In4VRh3 in P-43m was studied in ML-DFT (r2SCAN), where its stiffness matrix element C44 equals 77.6 GPa. Y4InRh in F-43m was studied in ML-DFT (r2SCAN), where its stiffness matrix element C44 equals 30.0 GPa. Within ML-DFT (r2SCAN), CrAs2 in C2/c is found to have a stiffness matrix element C44 of 53.2 GPa. Within ML-DFT (r2SCAN), YHf2Ru3 in P4/mmm is found to have a stiffness matrix element C44 of 66.0 GPa. Zn2Rh3Ti2 in C2/m was studied in ML-DFT (r2SCAN), where its stiffness matrix element C44 equals 72.7 GPa. Within ML-DFT (r2SCAN), SnY3Si in Cmmm is found to have a stiffness matrix element C44 of 45.1 GPa. Cu6NbTiTa2Mg2 in P4/mmm was studied in ML-DFT (r2SCAN), where its stiffness matrix element C44 equals 82.6 GPa. Within ML-r2SCAN+rVV10, C28I24N2O2 in P-1 is found to have a stiffness matrix element C44 of 8.3 GPa. Pd4V8MnTi7S32 in Amm2 was studied in ML-DFT (r2SCAN), where its stiffness matrix element C44 equals 27.9 GPa. Within ML-DFT (r2SCAN), ordered Sr0.05Ca0.95 in P4/mmm is found to have a stiffness matrix element C44 of 16.9 GPa. Mo2InKO8 in P-3 was studied in ML-r2SCAN+U, where its stiffness matrix element C44 equals 18.5 GPa. C8H8CdN6S2 in P2_1/c was studied in ML-r2SCAN+rVV10, where its stiffness matrix element C44 equals 7.6 GPa. In2NbTi3 in P4/mmm was studied in ML-DFT (r2SCAN), where its stiffness matrix element C44 equals 77.9 GPa. Within ML-DFT (r2SCAN), MnHfPt2 in P4/mmm is found to have a stiffness matrix element C44 of 96.8 GPa. Within ML-DFT (r2SCAN), DyPt8P2 in C2/m is found to have a stiffness matrix element C44 of 54.9 GPa. Within ML-r2SCAN+rVV10, Sc3MoH9C9N5 in I-43m is found to have a stiffness matrix element C44 of 19.1 GPa.